Estimates, from a fitted model

# ML-estimated c lattice parameter [Å]; ML-estimated bulk modulus [GPa]; ML-estimated heat conductivity [W/(cm K)]; ML-estimated formation enthalpy [eV/atom]
tetragonal BaTbFeNiO<sub>5</sub> (P4mm): 8.22, 114, 0.034, -2.6
tetragonal Pr<sub>2</sub>NiGe<sub>2</sub> (P4/mbm): 5.87, 85, 0.053, -0.8
NdIrSn5 (P4/mmm): 9.68, 81, 0.15, -0.52
Cs0.9Rb0.1Er6CI12 (R-3): 17.45, 19.6, 0.0049, -1.5
tetragonal TmNb<sub>2</sub>In<sub>2</sub> (I4/mmm): 9.72, 103, 0.20, -0.28
tetragonal Ce<sub>3</sub>Dy<sub>2</sub>Al<sub>5</sub> (P4/mnc): 7.66, 62, 0.034, -0.48
hexagonal ordered HfGe<sub>0.5</sub>Si<sub>0.5</sub> (P6<sub>3</sub>/mmc): 9.02, 150, 0.19, -0.8
rhombohedral Cr<sub>2</sub>(SnN<sub>2</sub>)<sub>3</sub> (R-3c): 14.39, 185, 0.09, -0.25
tetragonal CsBa<sub>2</sub>Se<sub>2</sub> (I4/mmm): 14.10, 24.1, 0.019, -1.8
hexagonal W<sub>0.46</sub>Mo<sub>0.54</sub>B<sub>2</sub> (P6<sub>3</sub>/mmc): 12.89, 310, 0.50, -0.39
Li7Tl13 (R-3m): 8.92, 31.3, 0.41, -0.17
Eu3Ni2Sn7 (P-62m): 8.52, 59, 0.11, -0.59